Estimated by a model fitted to DFT

Compound	Method	Remark	Result
Ti3Al(0001) [P63/mmc] with a TiAl(101) [P4/mmm] overlayer	surrogate r2SCAN+rVV10	-	work per unit area to separate the interface into two free surfaces 4.32 J/m^2
CoB(210) [Pnma] with an Ir2Si(100) [Pnma] overlayer	surrogate r2SCAN+rVV10	-	work per unit area to separate the interface into two free surfaces 4.42 J/m^2
F-43m ZnTe(110) on Pnma GeS(100)	surrogate r2SCAN+rVV10	-	work per unit area to separate the interface into two free surfaces 0.27 J/m^2
Ca3SiO(110) [Pnma] with a WSe2(0001) [P63/mmc] overlayer	surrogate r2SCAN+rVV10	-	work per unit area to separate the interface into two free surfaces 0.56 J/m^2
R-3 ZnTiO3(10-14) on R-3c GaF3(10-14)	surrogate r2SCAN+rVV10	-	work per unit area to separate the interface into two free surfaces 1.72 J/m^2
I41/amd Mo2N(001) on P42/mmc PtS(001)	surrogate r2SCAN+rVV10	this method failed a lab check: work of separation	work per unit area to separate the interface into two free surfaces 2.09 J/m^2
LiH(100) [Fm-3m] with a KCl(100) [Fm-3m] overlayer	surrogate r2SCAN+rVV10	-	work per unit area to separate the interface into two free surfaces 0.18 J/m^2
C2/c BiO2(100) on Pnnm FeP2(010)	surrogate r2SCAN+rVV10	-	work per unit area to separate the interface into two free surfaces 3.1 J/m^2
RbLuO2(0001) [R-3m] with a SrGd2O4(100) [Pnma] overlayer	surrogate r2SCAN+rVV10	-	work per unit area to separate the interface into two free surfaces 1.2 J/m^2
InGaAs2(100) [P-4m2] [zincblende (110)] with a Sc2S3(001) [Fddd] overlayer	surrogate r2SCAN+rVV10	-	work per unit area to separate the interface into two free surfaces 0.53 J/m^2
SrTl(110) [Pm-3m] with a Co(110) [Fm-3m] overlayer	surrogate r2SCAN+rVV10	-	work per unit area to separate the interface into two free surfaces 2.21 J/m^2
HfS3(001) [P21/m] with an AlGaN2(100) [Pmc21] [wurtzite (11-20)] overlayer	surrogate r2SCAN+rVV10	-	work per unit area to separate the interface into two free surfaces 0.32 J/m^2
BaAg5(11-21) [P6/mmm] with a MoGe2(101) [Pnma] overlayer	surrogate r2SCAN+rVV10	-	work per unit area to separate the interface into two free surfaces 2.01 J/m^2
Sr2NI(0001) [R-3m] with a GaAs(111)A [F-43m] overlayer	surrogate r2SCAN+rVV10	-	work per unit area to separate the interface into two free surfaces 0.53 J/m^2
HoRh(100) [Pm-3m] with a Ra(110) [Im-3m] overlayer	surrogate r2SCAN+rVV10	-	work per unit area to separate the interface into two free surfaces 2.08 J/m^2
TiN(001) on top of Nb2C(0001)	surrogate r2SCAN+rVV10	this method has passed no lab check, and failed one on pairs that react	reversible work per unit area to separate the interface into two free surfaces 3.04 J/m^2
Ca(001) on top of β-gallia-structured Al2O3(100)	surrogate r2SCAN+rVV10	this method failed a lab check: a work of adhesion's change between two substrates	reversible work per unit area to separate the interface into two free surfaces 0.44 J/m^2
Cu2GeSe3(010) [Cc] with a SrHg(110) [Pm-3m] overlayer	surrogate r2SCAN+rVV10	this method failed a lab check: work of separation	work per unit area to separate the interface into two free surfaces 1.83 J/m^2
YRh2(110) [Fd-3m] with a ZrPtGe(100) [Pnma] overlayer	surrogate r2SCAN+rVV10	-	work per unit area to separate the interface into two free surfaces 4.3 J/m^2
Ca3SnO(110) [Pm-3m] with an AgI(110) [F-43m] overlayer	surrogate r2SCAN+rVV10	-	work per unit area to separate the interface into two free surfaces 1.48 J/m^2
P63/mmc Na3P(0001) on P63/mmc WS2(0001)	surrogate r2SCAN+rVV10	-	work per unit area to separate the interface into two free surfaces 0.49 J/m^2
Ba3Nb2O8(01-12) [R-3m] with a NbIr(110) [P4/mmm] overlayer	surrogate r2SCAN+rVV10	this method failed a lab check: work of separation	work per unit area to separate the interface into two free surfaces 1.55 J/m^2
RhF3(01-12) [R-3c] with a GaN(10-10) [P63mc] overlayer	surrogate r2SCAN+rVV10	-	work per unit area to separate the interface into two free surfaces 1.68 J/m^2
I41/amd ScPO4(110) on Fdd2 PtF4(100)	surrogate r2SCAN+rVV10	-	work per unit area to separate the interface into two free surfaces 0.78 J/m^2